Estimates, from a fitted model

ML-estimated Debye characteristic temperature [K]
Nb3InS6: 290
ErMnVCdRh: 256
HoAl9Pd2: 421
Ni15Si4: 423
Nb3Ni7: 404
Nb8Cu: 298
LiZn0.6Ga0.4: 344
AlTi2C0.54N0.46: 733
Hf3N2: 391
RbTlTe: 114
Sm5Fe2B6: 377
Ta0.8Zr0.2: 232
Rb2In6Ge3Te14: 144
I4/mmm EuGa2Ge2: 263
Cd0.14O1.86N2: 220
TiGe0.06Sb1.94: 317
TaFe1.23Se2.4Te0.6: 202
BaFe4P12: 649
Pb0.1Sn0.9Se0.06Te0.94: 194
LuFeNi4: 341
V0.85Ti0.15: 383
CaMnZnP2: 346
YbTlPd4: 210
TmCdAgHo2Ge3: 277